the GaAs/Mg0.1875Cd0.8125S interface, (110) orientation, at the in-plane lattice constant of Al0.375Ga0.625As0.75P0.25 was studied in ML-HSE06 with spin–orbit coupling (remark: this method failed a lab check), where its hole barrier from the first layer into the second equals 1.5 eV.

The (100) surface of Sr2Ge (space group Pnma) (from the bulk band edges) was studied in ML-HSE, where its ionization energy equals 2.3 eV.

AlGaN2(0001) with a Lu5Si3 overlayer was studied in ML-r2SCAN with HSE06 band edges (remark: this method failed a lab check), where its electron barrier equals 0.9 eV.

I4/mmm In(001) on Fm-3m NdS(100) was studied in ML-r2SCAN+rVV10 (remark: this method failed a lab check), where its work of separation equals 1.1 J/m².

A neutral vacancy on the Pd sublattice in Li5RhPd2 (space group No. 166) (Pd-rich conditions) was studied in ML-r²SCAN, where its formation energy equals 1.2 eV.

The (210) surface of ZrO(CO3) (space group No. 62) was studied in ML-r2SCAN+rVV10, where its ionization energy equals 7.5 eV.

Ti15Sn4TcO40 (space group P1) was studied in ML-r2SCAN, without spin-orbit coupling, over all directions, where its mean electron effective mass equals 6 m_e.

V_Ru migration in RuSi (space group No. 198) (path: the easiest) was studied in ML-HSE06 on a learned potential's paths, where its migration barrier equals 3.1 eV.

BaNi3P7(0001) surface (space group No. 160) was studied in ML-r²SCAN, where its adsorption energy of O by r2SCAN equals -0.4 eV.

amorphous SiO2/HfO2 with an oxide layer of 75% Eu and 25% Rb was studied in ML-r²SCAN (remark: a learned potential made the glass; this method failed a lab check; the HfO2 is largely crystalline), where its threshold shift equals -0.85 V.

A La-on-Ba substitution in BaO (space group No. 194) (growth conditions giving the lowest defect formation energy) was studied in ML-r2SCAN with HSE06 band edges (remark: further charges may be stable), where its formation energy with Fermi level in mid gap equals -1.4 eV.

(H3O)Y(SO4)2 (space group No. 14) was studied in ML-HSE, where its estimated band gap equals 7.9 eV.

the Ni host with S solute at T = 400 K was studied in ML-r²SCAN, where its free energy of segregation to grain boundaries equals -1.3 eV.

Within ML-r2SCAN+rVV10, Cd(0001) deposited on NaTaO3(120) (orthorhombic perovskite structure) (remark: this method failed a lab check) is found to have a work of separation of 0.4 J/m².

Within ML-r2SCAN+rVV10, RuAl(110) deposited on Pb-terminated PbTiO3(100) (tetragonal perovskite structure) (remark: this method failed a lab check) is found to have a work of separation of 1.0 J/m².

Within ML-r2SCAN with HSE06's shift, amorphous Ca49Hf41Si10 oxynitride with 26% N (remark: a learned potential made the glass; this method failed a lab check) is found to have an estimated Tauc gap of 3.9 eV.